These calculated values have been blurred a little, so none is exact.

In this work, the binding energy Eb for EF at midgap (positive if bound) for the fluorine–gallium complex (F(O)–Ga(Mg)) in MgO at the approximate HSE06 level is -0.22 eV.
The approximate r2SCAN value of the binding energy Eb for Ba(Hf)[+] + In(Hf)[-] → (Ba(Hf)-In(Hf))[0] (positive if bound) for the barium–indium complex (Ba(Hf)–In(Hf)) in monoclinic HfO₂ (P2₁/c) (remark: the host may rearrange around Ba_Hf–In_Hf(0); the host may rearrange around Ba_Hf(+1); a lower state of Ba_Hf(+1) may be missing) is 1.02 eV.
With approximate HSE06, the binding energy Eb for N(O)[4+] + Zr(La)[+] → (N(O)-Zr(La))[5+] (positive if bound) for the nitrogen–zirconium complex (N(O)–Zr(La)) in hexagonal La₂O₃ (P3̄m1) (remark: the host may rearrange around N_O–Zr_La(+5); N_O–Zr_La(+5) may not be converged; N_O(+4) may not be converged) is 0.18 eV.
Within the approximate HSE06 approximation, the binding energy Eb for EF at the CBM (positive if bound) for the aluminum–hydrogen complex (Al(Si)–Hᵢ) in Si takes the value about 0.2 eV.
For the binding energy Eb for Ge(Zr)[0] + La(Zr)[0] → (Ge(Zr)-La(Zr))[0] (positive if bound) of the germanium–lanthanum complex (Ge(Zr)–La(Zr)) in monoclinic ZrO₂ (P2₁/c), approximate HSE06 yields 1.1 eV.
Density functional theory with approximate HSE06 puts the binding energy Eb for B(Si)[-] + V(Si)[-] → (B(Si)-V(Si))[2-] (positive if bound) for the boron–vacancy complex (B(Si)–V(Si)) in beta-SiC (remark: B_Si–v_Si can rearrange into a lower defect; v_Si can rearrange into a lower defect) at -0.49 eV.
According to approximate HSE06, the binding energy Eb for EF at the CBM (positive if bound) for the sulfur–sulfur complex (S(As)–S(As)) in CuAu-I ordered InGaAs₂ (compositionally ordered alloy) equals -0.1 eV.
For C on O's site next to C on O's site in bixbyite In2O3 (Ia-3) (remark: a level of C_O–C_O may be missing), the binding energy Eb for C(O)[2+] + C(O)[2+] → (C(O)-C(O))[4+] (positive if bound) expected from approximate PBE0 is about 2.87 eV.
For the nitrogen–oxygen complex (N(C)–O(C)) in 4H-SiC, approximate r2SCAN gives the binding energy Eb for N(C)[+] + O(C)[+] → (N(C)-O(C))[2+] (positive if bound) as about -0.3 eV.
The short answer is that the approximate HSE06 binding energy Eb for EF at the VBM (positive if bound) for the magnesium–vacancy complex (Mg(In)–V(In)) in InP (remark: Mg_In–v_In(0) can rearrange into a lower defect; the host may rearrange around Mg_In–v_In(0); Mg_In–v_In can rearrange into a lower defect; v_In(0) can rearrange into a lower defect; the host may rearrange around v_In(0); v_In can rearrange into a lower defect) is about 1.36 eV.
The value we adopt for the approximate HSE06 binding energy Eb for EF at the VBM (positive if bound) of the beryllium–carbon complex (Be(B)–C(B)) in hexagonal BN is 1.10 eV.
Result for the lithium–sulfur complex (Li(Ga)–S(N)) in GaN, approximate r2SCAN level, binding energy Eb for Li(Ga)[2-] + S(N)[+] → (Li(Ga)-S(N))[-] (positive if bound): about 1.35 eV.
The binding energy Eb for EF at the VBM (positive if bound) that approximate HSE06 assigns to the lithium–titanium complex (Li(Mg)–Ti(Mg)) in MgO is 0.59 eV.
If approximate HSE06 is used for a vacancy of Se next to a vacancy of Zn in zinc-blende ZnSe (F-43m), the resulting binding energy Eb for EF at midgap (positive if bound) is 2.0 eV.
Turning to the nitrogen–vacancy complex (N(Si)–V(Si)) in Si, the approximate r2SCAN binding energy Eb for N(Si)[0] + V(Si)[-] → (N(Si)-V(Si))[-] (positive if bound) amounts to about 1.75 eV.
Method: approximate PBE0; property: binding energy Eb for Nb(Zr)[0] + Sc(Zr)[-] → (Nb(Zr)-Sc(Zr))[-] (positive if bound); structure: Nb on Zr's site next to Sc on Zr's site in monoclinic ZrO2 (P21/c); value: -0.04 eV.
